Surrogate-model predictions

I4/mmm Ca4P2O(110) on C2/c GdNbO4(22-1) by surrogate r2SCAN+rVV10 -> ideal work of separation 0.9 J/m^2
rhombohedral LaCuO2(01-12) grown on orthorhombic Bi2TeO6(110) by surrogate r2SCAN+rVV10 -> ideal work of separation 1.04 J/m^2
Cmcm TiSi2(010) on Pca21 CoAsS(010) by surrogate r2SCAN+rVV10 (remark: this method failed a lab check: work of separation) -> ideal work of separation 2.39 J/m^2
rhombohedral Ni3S2(10-11) grown on cubic V3Sn(100) by surrogate r2SCAN+rVV10 -> ideal work of separation 2.95 J/m^2
hexagonal MoTe2(0001) grown on post-perovskite CaPtO3(001) by surrogate r2SCAN+rVV10 -> ideal work of separation 0.38 J/m^2
cubic ThO2(110) grown on rhombohedral KErS2(10-14) by surrogate r2SCAN+rVV10 -> ideal work of separation 1.08 J/m^2
cubic PbS(100) grown on cubic BaSnO3(110) by surrogate r2SCAN+rVV10 -> ideal work of separation 0.93 J/m^2
orthorhombic YSi(111) grown on CaF2-type NiSi2(111) by surrogate r2SCAN+rVV10 -> ideal work of separation 2.15 J/m^2
Cmcm YSi(010) on Cmcm CrB(021) by surrogate r2SCAN+rVV10 -> ideal work of separation 3.32 J/m^2
Pnma Cr3C2(001) on Pc Ag2ZnSiO4(010) by surrogate r2SCAN+rVV10 (remark: this method failed a lab check: work of separation) -> ideal work of separation 2.41 J/m^2
tetragonal MoO2(101) grown on rhombohedral InBO3(10-11) by surrogate r2SCAN+rVV10 (remark: this method failed a lab check: work of separation) -> ideal work of separation 1.46 J/m^2
Cmcm SrSn(010) on Pnma Nb2C(201) by surrogate r2SCAN+rVV10 -> ideal work of separation 1.61 J/m^2